Rough figures, taken from calculations and perturbed at random.

[approximate HSE06 (Ansatz, on a learned potential's structure, coarse mesh)] The segregation energy per defect for the N-doped Rh Σ11(113) grain boundary (interstitial site 1, 2-fold cell) is about -0.36 eV.
At the approximate PBE0 level, the metastable transition level above valence band (+4/+3) for C on O's site in β-Ga2O3 (C2/m) is about 2.85 eV.
With the approximate r2SCAN with HSE06 band edges functional, the electron barrier for BP(001) contacted by Zr (remark: this method failed a lab check: a barrier's change between two contacts on one III–V crystal; this method failed a lab check: a barrier's change between two nitrides or other such compounds on Si or Ge) works out to 0.8 eV.
Note on diffusion of the Al_W-Vac_W complex in cubic W (Im-3m, bcc): vacancy formation energy with approximate r²SCAN is about 3.6 eV.
[approximate r²SCAN] The transition level above valence band (0/-2) for Ba on Hf's site next to Mg on Hf's site in monoclinic HfO2 (P21/c) (remark: the host may rearrange around Ba_Hf–Mg_Hf(0); the host may rearrange around Ba_Hf–Mg_Hf(-2)) is 0.92 eV.
Result for Cu migration by the interstitial mechanism in WSe2 (P63/mmc, bulk 2H, charge +1), approximate r²SCAN level, migration barrier (within the (0 0 1) plane): about 0.67 eV.
In this work, the conduction offset (film less substrate) for P2/c InNbO4(110) grown on F-43m InAs(110) at the approximate r2SCAN+rVV10 with HSE06 band edges level is 1.72 eV.
Estimated binding energy (positive if they attract) (between neutral defects) for the C_Ga–Si_Ga complex in wurtzite GaN (P6_3mc) (approximate HSE06): 0.4 eV.
Using approximate r2SCAN+rVV10, we find that the work of separation for F-43m TaRuSb(110) on R-3 Ba2BiSbO6(10-14) is 2.4 J/m².
For Im-3m Li(111) on P6_3/mmc WSe2(0001) (remark: this method failed a lab check: work of separation), approximate r2SCAN+rVV10 gives the work of separation as about 0.9 J/m².
Evaluating the hole barrier from the first layer into the second for the junction between ZnS1−xTex (x = 0.3125) and HgxZn1−xS (x = 0.375), coherently strained to (110)-oriented GaAs with approximate HSE06 + spin-orbit coupling gives about 0.6 eV.
System: P on Se's site next to P on Se's site in 2H-WSe2 (P63/mmc) (remark: P_Se–P_Se(0) has its parts in two layers; P_Se–P_Se(-1) has its parts in two layers); functional: approximate HSE06; transition level below conduction band (0/-1): 1.0 eV.
For the energy relative to the main interface site (as an interstitial, in the interface) of interstitial H at the Ge/Si(111) interface (1.95 × 10¹⁴ atoms per square centimeter), approximate HSE06 yields -0.05 eV.
